C6H13HgNO2Se (P21) by ML-r2SCAN -> electronic polarisability 21.4 Å³ per formula unit
Ag2S5 (Pnma) by ML-r2SCAN -> electronic polarisability 22.7 Å³ per formula unit
Ga4Sb3Se4 (P312) by ML-HSE06 -> electronic polarisability 54.0 Å³ per formula unit
Ca2SiTe4 (I-42m) by ML-HSE06 -> electronic polarisability 35.8 Å³ per formula unit
Cs4MgBi2 (R-3m) by ML-r2SCAN -> electronic polarisability 51.5 Å³ per formula unit
CoHfF6 (R-3) by ML-r2SCAN+U and HSE06 -> electronic polarisability 7.7 Å³ per formula unit
BaTbAgS3 (C2/m) by ML-HSE06 -> electronic polarisability 21.7 Å³ per formula unit
lead tetrafluorostannate (P4/nmm) by ML-HSE06 -> electronic polarisability 10.6 Å³ per formula unit
Ba2MgAs2 (F222) by ML-r2SCAN and r2SCAN+rVV10 -> electronic polarisability 28.0 Å³ per formula unit
lithium nitridoborate (P42/mnm) by ML-r2SCAN -> electronic polarisability 6.11 Å³ per formula unit
Sr4CaV2Se2O8 (P-1) by ML-PBEsol+U -> electronic polarisability 39.8 Å³ per formula unit
Ti2(CN2)N2 (P-3m1) by ML-r2SCAN -> electronic polarisability 12.9 Å³ per formula unit
Ba5Al3F19 (I4/m) by ML-HSE06 -> electronic polarisability 27.5 Å³ per formula unit
Na3AlS3 (Cc) by ML-HSE06 -> electronic polarisability 16.4 Å³ per formula unit
Ba4Sr4CS6 (P4/nmm) by ML-r2SCAN and r2SCAN+rVV10 -> electronic polarisability 57.3 Å³ per formula unit
Zn2WO4(TeO3) (P21) by ML-r2SCAN -> electronic polarisability 17.5 Å³ per formula unit
CuCa5O6 (C2/m) by ML-HSE06 -> electronic polarisability 18.1 Å³ per formula unit
PrSc3Te6 (P21/m) by ML-HSE06 -> electronic polarisability 54.5 Å³ per formula unit
Sr6YGa(BO3)6 (R-3) by ML-r2SCAN -> electronic polarisability 38.1 Å³ per formula unit
CsCrGeTeO6 (C2/m) by ML-r2SCAN+U and HSE06 -> electronic polarisability 16.6 Å³ per formula unit
zirconyl oxalate (P-1) by ML-r2SCAN -> electronic polarisability 10.5 Å³ per formula unit
TeS (C2) by ML-r2SCAN and r2SCAN+rVV10 -> electronic polarisability 11.2 Å³ per formula unit
Tl2TiO3 (C2/m) by ML-r2SCAN -> electronic polarisability 16.3 Å³ per formula unit
MgCr(PO4)2 (C2/m) by ML-HSE06 -> electronic polarisability 15.4 Å³ per formula unit